A fitted model's guesses.

Q: What does ML-r2SCAN give for Au5Zn4Sn (P4/mmm)?
A: The plasma energy is 7.6 eV.

Task: estimate the ML-r2SCAN result for Ti9Mo3Ir4Ru (Cmmm).
Answer: plasma energy 4.0 eV

Task: estimate the ML-r2SCAN result for Ta2RhPd (P4mm).
Answer: plasma energy 4.7 eV

Task: estimate the ML-r2SCAN result for ZrMo2N4 (Immm).
Answer: plasma energy 2.9 eV

Q: What does ML-r2SCAN give for Nb3V (C2)?
A: The plasma energy is 3.6 eV.

Task: estimate the ML-r2SCAN result for Hf2RhIn (P4/mmm).
Answer: plasma energy 4.1 eV

Task: estimate the ML-r2SCAN result for La3AlSn3 (Cmcm).
Answer: plasma energy 2.2 eV

Task: estimate the ML-r2SCAN result for MgZr2Al (P42/m).
Answer: plasma energy 2.6 eV

Task: estimate the ML-r²SCAN, from the Fermi surface result for Mg2Pt2Al (C2/m).
Answer: average Drude plasma frequency 5.5 eV

Task: estimate the ML-r2SCAN result for Bi2As2Se3 (I4mm).
Answer: plasma energy 1.4 eV

Q: What does ML-r2SCAN give for Sr3Rh2Ag2Ge4 (Immm)?
A: The plasma energy is 3.3 eV.

Task: estimate the ML-r2SCAN result for Nb9Ni4Ga (I4/mcm).
Answer: plasma energy 2.2 eV